Machine-learning estimates, not calculations

Formula & Symmetry & System & Method & Result \\
\hline
GaAs & - & pair made of interstitial Mn and interstitial Cu (Mn$_{\mathrm{i}}$–Cu$_{\mathrm{i}}$) & ML-estimated HSE06 & E$_{bind}$ (Cu$_{\mathrm{i}}^{+}$ + Mn$_{\mathrm{i}}^{0}$ ⇌ (Cu$_{\mathrm{i}}$–Mn$_{\mathrm{i}}$)$^{+}$, positive if bound) 0.37 eV \\
o-HfO$_{2}$ & No. 29 & pair made of a substitutional Ta impurity at the Hf site and a substitutional B impurity at the Hf site (TaHf–BHf) & estimated HSE06 & E$_{bind}$ (B$_{\mathrm{Hf}}^{2-}$ + Ta$_{\mathrm{Hf}}^{4-}$ ⇌ (B$_{\mathrm{Hf}}$–Ta$_{\mathrm{Hf}}$)$^{6-}$, positive if bound) -0.31 eV \\